Calculated results with some random noise added

monoclinic HfO2, Mg_Hf-Nb_Hf pair
functional: approximate HSE06
binding energy of the -2 complex: 0.09 eV